Surrogate-model predictions

Compound	Theory	Remark	Work of separation [J/m²]
P-62m TaN(10-10) on I4/m Hf5Te4(100)	ML-r²SCAN+rVV10	-	1.82
Bi3Se4(0001)/WB2(0001)	ML-r²SCAN+rVV10	-	3.22
TiAl3(101)/Pd2Si(10-10)	ML-r²SCAN+rVV10	-	3.61
Pnma ZrGe(001) on I4/mmm Dy2O2Te(102)	ML-r²SCAN+rVV10	this method failed a lab check: work of separation	1.44
F-43m NiMnSb(100) on P63/mmc AgAlO2(10-10)	ML-r²SCAN+rVV10	this method failed a lab check: work of separation	1.61
V(111)/Dy(0001)	ML-r²SCAN+rVV10	-	3.3
P63/mmc V2AlC(0001) on C2/m SrBi2O4(100)	ML-r²SCAN+rVV10	this method failed a lab check: work of separation	1.78
Ta(110)/TlSbTe2(0001)	ML-r²SCAN+rVV10	this method failed a lab check: work of separation	1.7
Ba(110)/Ti2N(110) interface	ML-r²SCAN+rVV10	this method has passed no lab check, and failed one on pairs that react	1.69
MoP(0001)/RbHoSe2(10-11)	ML-r²SCAN+rVV10	this method failed a lab check: work of separation	1.41
Pbam Ru5Si3(110) on Fm-3m RbBr(110)	ML-r²SCAN+rVV10	this method failed a lab check: work of separation	0.69
LaCd(100)/YOF(0001)	ML-r²SCAN+rVV10	this method failed a lab check: work of separation	0.7
Pmmn Cu3Sn(001) on Pnma BaCu2Se2(100)	ML-r²SCAN+rVV10	this method failed a lab check: work of separation	1.49
P4/nmm SnO(001) on Pm-3m K3OI(100)	ML-r²SCAN+rVV10	-	0.44
TaAs2(20-1)/Mo(110)	ML-r²SCAN+rVV10	-	3.64
BaZrO3(100)/ZnAl2O4(100)	ML-r²SCAN+rVV10	-	2.21
RuGe(110)/AlF3(10-14)	ML-r²SCAN+rVV10	-	0.37
P42/mnm MoO2(101) on I4/mmm NbGa3(101)	ML-r²SCAN+rVV10	-	2.23
Ba2CaWO6(112)/VFeSb(110)	ML-r²SCAN+rVV10	-	2
Ta3AlC2(0001)/Ga(111)	ML-r²SCAN+rVV10	-	3.54
Mo2GaC(10-10)/MgAu(100)	ML-r²SCAN+rVV10	-	1.67
NiAl(110) on BeO(11−20) (wurtzite structure)	ML-r²SCAN+rVV10	this method failed a lab check: a work of adhesion's change between two substrates	0.5
TiB2(0001)/Rh2P(111)	ML-r²SCAN+rVV10	-	4.74
Cmcm Ta3N5(001) on R-3m Sr2NBr(0001)	ML-r²SCAN+rVV10	-	0.45